ML-RPBE gives the (0 1 0) facet of orthorhombic Ca1 Mg2 Tb2 in Cmmm, #65 an OH adsorption energy (RPBE) of -2.03 eV.
an ML model of the study of adsorption in HSE06 (starting from r2SCAN's structures) gives the (0 3 1) facet of orthorhombic B4 Mg2 Ru5 in Pbam, #55 a hydrogen adsorption energy calculated with the HSE06 hybrid functional of -1.03 eV.
an ML model of the study of adsorption in HSE06 (starting from r2SCAN+rVV10's structures) gives the (20$\bar{2}$1) facet of trigonal S2 Se1 Y3 in P$\bar{3}$m1, #164 a hydrogen adsorption energy calculated with the HSE06 hybrid functional of -0.48 eV.
ML-RPBE predicts that the (1 0 $\bar{1}$) facet of monoclinic V$_2$Cu$_2$H$_{28}$C$_{12}$O$_{19}$ in P2$_1$/c, #14 has an adsorption energy of atomic hydrogen at the GGA-RPBE level of 0.02 eV.
ML-r2SCAN meta-GGA predicts that the (3 0 1) facet of tetragonal Ge2 Hf1 Zr2 in P4/mbm, #127 has a r²SCAN ΔE$_{ads}$(F) of -3.03 eV.
ML-r2SCAN meta-GGA gives the (1110) facet of tetragonal ordered Mg$_{0.2}$Cd$_{0.8}$S in I$\bar{4}$m2, #119 a r²SCAN ΔE$_{ads}$(O) of 1.82 eV.
an ML model of the study of adsorption in HSE06+D4 (starting from r2SCAN's structures) gives the (211) surface of BeWO3 in P21/c an adsorption energy of hydrogen from HSE06 with the D4 dispersion correction of -0.76 eV.
ML-RPBE gives the (001) surface of Zr4In2Zn3 in P-1 an adsorption energy of atomic chlorine at the GGA-RPBE level of -1.83 eV.
ML-r2SCAN meta-GGA gives the (3 3 1) facet of cubic B6 Co12 Ni10 V1 in Fm$\bar{3}$m, #225 a r²SCAN ΔE$_{ads}$(H) of -0.78 eV.
ML-RPBE gives the (2 1 1) facet of tetragonal Cr2 Ni1 Rh9 in P4/mmm, #123 an adsorption energy of atomic hydrogen at the GGA-RPBE level of -0.49 eV.
ML-r2SCAN meta-GGA gives the (0 1 0) facet of orthorhombic Cu1 Nb2 O4 in Pnnm, #58 a r²SCAN ΔE$_{ads}$(F) of -0.54 eV.
an ML model of the study of adsorption in HSE06 (starting from r2SCAN's structures) predicts that the (1 0 0) facet of tetragonal Cr4 Pd8 Y1 in I4/mmm, #139 has an adsorption energy E$_{ads}$ of CO calculated with the HSE06 hybrid functional of -1.75 eV.
an ML model of the study of adsorption in HSE06 (starting from r2SCAN's structures) predicts that the (11$\bar{2}$0) facet of rhombohedral Ca4 Ir1 O6 in R$\bar{3}$c, #167 has a hydrogen adsorption energy calculated with the HSE06 hybrid functional of -1.02 eV.
an ML model of the study of adsorption in HSE06 (starting from r2SCAN's structures) gives the (1 0 0) facet of triclinic Br1 O6 Sb1 Sr1 Y2 in P1, #1 a hydrogen adsorption energy calculated with the HSE06 hybrid functional of -0.21 eV.
ML-r2SCAN meta-GGA gives the (010) surface of Ca2Rh3Zn5 in Ibam a r²SCAN ΔE$_{ads}$(C) of 2.82 eV.
ML-r2SCAN meta-GGA gives the (1 0 3) facet of tetragonal Ag1 Ga2 Mg1 in P4/mmm, #123 a r²SCAN ΔE$_{ads}$(S) of -1.42 eV.